## Al0.125Ga0.875Sb/In0.5Ga0.5As on GaSb(001)
ML-HSE06 with spin–orbit coupling results
remark: this method failed a lab check
valence-band edge of Al0.125Ga0.875Sb above that of In0.5Ga0.5As: 0.3 eV

## cubic FeNi3(111)/cubic K2O(111) interface
ML-r2SCAN+rVV10 results
remark: this method failed a lab check
W_sep: 0.6 J/m^2

## zinc in tungsten at 500 K
ML-r²SCAN results
Gibbs energy of GB segregation: -0.9 eV

## Ga2AsSb(110) with a Cu overlayer
ML-r²SCAN results
interface energy E_int: 0.9 J/m^2

## amorphous Zn44Ti42Pb14 oxide
ML-r2SCAN+rVV10 results
remark: a learned potential made the glass
ΔE_form: -2.5 eV per atom

## NiSi2(331) slab [Fd-3m]
ML-r²SCAN results
surface energy σ: 1.1 J/m^2

## Nb(110) on In2O3(01−12) (corundum structure)
ML-r2SCAN+rVV10 results
remark: this method failed a lab check
W_sep: 3.4 J/m^2

## ThTi35Nb4N38 [Cmmm]
ML-r²SCAN results
estimated energy band gap: 0.0 eV

## monolayer h-BN on IrTe2
ML-r2SCAN+rVV10 with HSE06 band edges results
remark: this method failed a lab check
Schottky barrier height for electrons: 3.8 eV

## Au2Si3Bi [C2/m]
ML-HSE06 results
estimated energy band gap: 0.0 eV

## CsRb2HTe [P4/mmm]
ML-r2SCAN+rVV10 results
estimated energy band gap: 2.7 eV

## CaCoP2O7 [P-1]
ML-r2SCAN+U results
electron band mass: 37 m_e

## TePb4SO12 [Pnnm], neutral oxygen-site vacancy (V_O), O-rich
ML-r²SCAN results
defect formation energy: 1.1 eV

## Mg6Zr3Sc3Zn8 [P6_3/mmc]
ML-r²SCAN results
Drude plasma frequency: 2.2 eV

## melt-quenched amorphous Li-Si-B-O (cation ratio Li:Si:B = 45:38:17)
ML-r2SCAN+rVV10 results
remark: a learned potential made the glass
mass per unit volume: 2.3 g cm⁻³

## SrO-terminated SrTiO3(001) (cubic perovskite type) with a La(111) overlayer
ML-r2SCAN+rVV10 results
remark: this method failed a lab check
W_sep: 1.4 J/m^2

## amorphous Hf93W6B1 oxide
ML-r²SCAN results
remark: a learned potential made the glass
static k value: 18

## P4/nmm BiOF(001) on I4/mmm Ba2TiS4(001)
ML-r2SCAN+rVV10 results
remark: this method failed a lab check
W_sep: 0.5 J/m^2

## LiFeSe2 [Cm]
ML-r2SCAN+rVV10 results
formation enthalpy: -0.7 eV per atom

## Gd4ScBiV6O24 [C2]
ML-r²SCAN results
formation enthalpy: -3.0 eV per atom

## Be2Cd6Co2HgS12 [P-1]
ML-r²SCAN results
ε_inf: 7.1

## In2TaO5 [P1], neutral oxygen-site vacancy (V_O), O-rich
ML-r²SCAN results
defect formation energy: 3.7 eV

## K2ReCl6 [Fm-3m]
ML-HSE06 results
ε_inf: 3.1

## Al2SnPdO7 [Aem2]
ML-r2SCAN+rVV10 results
shear modulus: 104 GPa